Estimated by a model fitted to DFT

With estimated HSE06, we obtain for a nearest-neighbor C_W–P_W pair in 2H-WSe2 (remark: shallow levels aren't counted) a (0/-) acceptor level above the valence band of 0.35 eV.

Calculations on Cu on Ga's site next to interstitial Ni in zinc-blende GaAs (F-43m) with ML-HSE06 (remark: shallow levels aren't counted) yield a (-/2-) double acceptor level below the conduction band of 0.47 eV.

Calculations on a nearest-neighbor Fe_Al–W_Al pair in Al1 N1 with estimated HSE06 (remark: shallow levels aren't counted) yield a (2+/+) double donor level above the valence band of 2.28 eV.

With ML-estimated HSE06, we obtain for a nearest-neighbor Ag_Hf–Mg_Hf pair in m-HfO2 (remark: shallow levels aren't counted) a (2-/3-) triple acceptor level above the valence band of 1.72 eV.

With surrogate HSE06, we obtain for a nearest-neighbor Te_N–K_i pair in Ga1 N1 an E_bind for EF = Ev + Eg/2 (energy cost of separating the pair) of -0.28 eV.

With ML-predicted HSE06, we obtain for a nearest-neighbor Ca_Al–Hf_Al pair in sapphire (Al2O3) (remark: shallow levels aren't counted) a (0/-) acceptor level below the conduction band of 0.92 eV.

With surrogate HSE06, we obtain for a nearest-neighbor As_O–Sn_Si pair in α-quartz SiO2 (P3_221, #154) (remark: shallow levels aren't counted) a (+/0) donor level below the conduction band of 4.99 eV.

Calculations on a nearest-neighbor S_Si–Ti_Si pair in 4H-SiC with surrogate HSE06 (remark: shallow levels aren't counted) yield a (0/-) acceptor level above the valence band of 2.9 eV.

Calculations on a Si interstitial paired with interstitial vanadium in Si with estimated HSE06 yield an E_bind for Si_i^0 + vanadium_i^0 -> (Si_i-vanadium_i)^0 (energy cost of separating the pair) of 2.46 eV.

With ML-estimated HSE06, we obtain for a nearest-neighbor La_Zn–N_O pair in O1 Zn1 (remark: shallow levels aren't counted) a (4+/3+) transition level above the valence band of 0.01 eV.

With estimated HSE06, we obtain for O on S's site next to interstitial Na in 2H-MoS2 (P63/mmc) an E_bind for EF = Ev + Eg/2 (energy cost of separating the pair) of 0.1 eV.

With ML-predicted HSE06, we obtain for Be diffusing interstitially in C (Fd-3m, #227) (diamond-cubic, doubly positive) a migration barrier of 1.34 eV.

Calculations on a nearest-neighbor Sc_In–O_i pair in cubic In2O3 with ML-estimated HSE06 (remark: shallow levels aren't counted) yield a (+/0) donor level above the valence band of 1.01 eV.

With surrogate HSE06, we obtain for a nearest-neighbor Ta_Sn–Te_O pair in rutile SnO2 an E_bind for Ta_Sn^+ + Te_O^4+ -> (Ta_Sn-Te_O)^5+ (energy cost of separating the pair) of -0.75 eV.

Calculations on substitutional Sn on the Si site paired with interstitial vanadium in zincblende Si0.5Ge0.5 (an ordered alloy) with ML-estimated HSE06 yield an E_bind for Sn_Si^0 + vanadium_i^0 -> (Sn_Si-vanadium_i)^0 (energy cost of separating the pair) of 0.16 eV.

Calculations on Cr diffusing interstitially in B1 N1 (F-43m, #216) (zinc-blende, singly positive) with ML-predicted r2SCAN yield a migration barrier of 1.99 eV.

With estimated HSE06, we obtain for a nearest-neighbor C_N–P_N pair in sinoite (Si2N2O) an E_bind for p-type limit, EF = Ev (energy cost of separating the pair) of 1.07 eV.

With ML-predicted HSE06, we obtain for a nearest-neighbor Mg_Ga–Si_O pair in β-Ga2O3 an E_bind for Mg_Ga^- + Si_O^0 -> (Mg_Ga-Si_O)^- (energy cost of separating the pair) of -0.43 eV.

With ML-predicted HSE06, we obtain for a nearest-neighbor Ga_Ge–S_O pair in rutile GeO2 (P4_2/mnm, #136) (remark: shallow levels aren't counted) a (+/0) donor level above the valence band of 1.22 eV.

Calculations on Al on Si's site next to Cd on Si's site in β-Si3N4 (P63/m) with surrogate HSE06 yield an E_bind for p-type limit, EF = Ev (energy cost of separating the pair) of 0.4 eV.

With ML-predicted HSE06, we obtain for interstitial N next to interstitial N in zinc-blende GaSb (F-43m) an E_bind for EF = Ev + Eg/2 (energy cost of separating the pair) of 1.35 eV.

Calculations on B on Zn's site next to Re on Ga's site in InGaZnO4 (P2/m) (an ordered alloy) with ML-HSE06 (remark: shallow levels aren't counted) yield a (4+/3+) transition level above the valence band of 1.58 eV.

Calculations on a nearest-neighbor As_Hf–C_Hf pair in ordered Hf0.5Zr0.5O2 (Pc, #7) (an ordered alloy) with ML-HSE06 (remark: shallow levels aren't counted) yield a (2+/+) double donor level above the valence band of 0.85 eV.

With surrogate HSE06, we obtain for a nearest-neighbor Zr_Mg–V_O pair in Mg1 O1 an E_bind for Zr_Mg^0 + V_O^0 + e⁻ -> (Zr_Mg-V_O)^- (energy cost of separating the pair) of 1.02 eV.

With estimated r2SCAN, we obtain for diffusion of the Cr_Co-V_Co complex in Co1 Si2 (Fm-3m, #225) (fluorite-type) a migration barrier of 2.52 eV.

Calculations on a nearest-neighbor W_Zr–H_i pair in m-ZrO2 with estimated HSE06 (remark: shallow levels aren't counted) yield a (+/0) donor level below the conduction band of 1.59 eV.

With ML-estimated HSE06, we obtain for a nearest-neighbor Lu_Y–Ta_Y pair in cubic Y2O3 (Ia-3, #206) an E_bind for Lu_Y^0 + Ta_Y^2- -> (Lu_Y-Ta_Y)^2- (energy cost of separating the pair) of 0.18 eV.

With ML-predicted HSE06, we obtain for Ge diffusing interstitially in Al1 La1 O3 (R-3c, #167) (rhombohedral, net charge +4) a migration barrier of 2.16 eV.